Properties predicted by machine learning for real and hypothetical materials (not first-principles results):

When monolayer ZrSe3 on PdBi2 is calculated with ML-r2SCAN+rVV10, the unrelaxed work of adhesion is 0.64 J/m2.
We ran ML-HSE06 + spin-orbit coupling on Al₀.₂₅Ga₀.₇₅As₀.₈₁₂₅P₀.₁₈₇₅/AlGaAs (Al content 87.5%) on GaAs₀.₈₇₅P₀.₁₂₅(001) (remark: this method failed a lab check) and found that its VBO (Al₀.₂₅Ga₀.₇₅As₀.₈₁₂₅P₀.₁₈₇₅ − Al₀.₈₇₅Ga₀.₁₂₅As) is 0.28 eV.
We ran ML-HSE06 + spin-orbit coupling on In0.1875Ga0.8125As0.1875P0.8125/Hg0.3125Zn0.6875S0.0625Se0.9375 on GaAs(110) (remark: this method failed a lab check) and found that its CBO (Hg₀.₃₁₂₅Zn₀.₆₈₇₅S₀.₀₆₂₅Se₀.₉₃₇₅ − In₀.₁₈₇₅Ga₀.₈₁₂₅As₀.₁₈₇₅P₀.₈₁₂₅) is -0.67 eV.
We ran ML-DFT-r2SCAN on Cs₂Sr₂MgTl₂F₁₄ (P1̄) and found that its effective mass of electrons is 1.00 m0.